Machine-learning estimates, not calculations

Calculations on P63/mmc rhenium(10-11) deposited on I4/mcm Mo5Ge3(110) with ML-estimated r2SCAN+rVV10 yield a work of separation (WoS) of 5.22 J m⁻².
Calculations on P63/mmc trititanium aluminide (0001) deposited on Fm-3m diiridium phosphide (110) with ML-estimated r2SCAN+rVV10 yield a work of separation (WoS) of 4.89 J m⁻².
With ML-estimated r2SCAN+rVV10, we obtain for P21/m zirconium tritelluride (10-1) deposited on Cmce BaSiN2(010) (remark: this method failed a lab check: work of separation) a work of separation (WoS) of 0.61 J m⁻².
With ML-estimated r2SCAN+rVV10, we obtain for a copper(111) coating on yttrium disilicate (111) (remark: this method failed a lab check: a work of adhesion's change between two substrates) an interfacial cleavage energy of 0.79 J m⁻².
Calculations on Cmcm CaTi2O4(001) deposited on Fm-3m potassium bromide (100) with ML-estimated r2SCAN+rVV10 (remark: this method failed a lab check: work of separation) yield a work of separation (WoS) of 0.8 J m⁻².
With ML-estimated r2SCAN+rVV10, we obtain for Pm-3m MgAu(111) deposited on R-3m NaTlO2(10-14) (remark: this method failed a lab check: work of separation) a work of separation (WoS) of 1.5 J m⁻².
Calculations on Pm-3m Ti3AlN(111) deposited on P-3m1 Ba5Ta4O15(0001) with ML-estimated r2SCAN+rVV10 (remark: this method failed a lab check: work of separation) yield a work of separation (WoS) of 1.61 J m⁻².
With ML-estimated r2SCAN+rVV10, we obtain for I-4 trinickel phosphide (110) deposited on P213 PtAl(110) a work of separation (WoS) of 2.63 J m⁻².
Calculations on Fd-3m TiW(100) [bcc (100)] deposited on Fm-3m lithium antimonide (100) with ML-estimated r2SCAN+rVV10 (remark: this method failed a lab check: work of separation) yield a work of separation (WoS) of 1.56 J m⁻².
With ML-estimated r2SCAN+rVV10, we obtain for a scandium(0001) coating on Ti-terminated titanium tin carbide (0001) (remark: this method has passed no lab check, and failed one on pairs that react) an interfacial cleavage energy of 3.38 J m⁻².
Calculations on Pm-3m scandium trialuminide (111) deposited on R-3m Bi2Te2S(0001) with ML-estimated r2SCAN+rVV10 (remark: this method failed a lab check: work of separation) yield a work of separation (WoS) of 0.63 J m⁻².
With ML-estimated r2SCAN+rVV10, we obtain for Cmcm scandium digermanide (021) deposited on Pm-3m barium zirconate (110) (remark: this method failed a lab check: work of separation) a work of separation (WoS) of 1.15 J m⁻².
With ML-estimated r2SCAN+rVV10, we obtain for I41/amd dimolybdenum nitride (001) deposited on I-42d silver aluminum selenide (101) (remark: this method failed a lab check: work of separation) a work of separation (WoS) of 1.6 J m⁻².
Calculations on I-42d silver gallium selenide (101) deposited on I-42d CuBSe2(101) with ML-estimated r2SCAN+rVV10 yield a work of separation (WoS) of 0.78 J m⁻².
With ML-estimated r2SCAN+rVV10, we obtain for R-3m B6P(10-11) on Fm-3m PbS(110) a work of separation (WoS) of 1.73 J m⁻².
Calculations on P63/mmc Zr3Al3C5(0001) on Pnma ThSe2(001) with ML-estimated r2SCAN+rVV10 (remark: this method failed a lab check: work of separation) yield a work of separation (WoS) of 1.5 J m⁻².
Calculations on Pm-3m ZrRu(110) on Pnma YAlO3(001) with ML-estimated r2SCAN+rVV10 (remark: this method failed a lab check: work of separation) yield a work of separation (WoS) of 1.92 J m⁻².
With ML-estimated r2SCAN+rVV10, we obtain for P4/mmm MnPd(110) deposited on Pm-3m potassium zinc fluoride (110) (remark: this method failed a lab check: work of separation) a work of separation (WoS) of 0.97 J m⁻².
With ML-estimated r2SCAN+rVV10, we obtain for Fm-3m cesium hexachlorostannate (100) deposited on Fm-3m tin telluride (100) a work of separation (WoS) of 0.17 J m⁻².
Calculations on P-4m2 InGaAs2(112) [zincblende (110)] deposited on Pnma lanthanum yttrium oxide (100) with ML-estimated r2SCAN+rVV10 yield a work of separation (WoS) of 1.25 J m⁻².
Calculations on Cmcm V2B3(010) deposited on P42/mnm ruthenium dioxide (100) with ML-estimated r2SCAN+rVV10 yield a work of separation (WoS) of 5.1 J m⁻².
With ML-estimated r2SCAN+rVV10, we obtain for Fm-3m calcium(111) deposited on Fm-3m lead(111) a work of separation (WoS) of 1.3 J m⁻².
With ML-estimated r2SCAN+rVV10, we obtain for Fm-3m magnesium germanide (110) deposited on I4/mmm barium orthoplumbate (001) a work of separation (WoS) of 1.76 J m⁻².
With ML-estimated r2SCAN+rVV10, we obtain for Cmcm FeAl6(100) on I-4 Ni3P(100) a work of separation (WoS) of 3.31 J m⁻².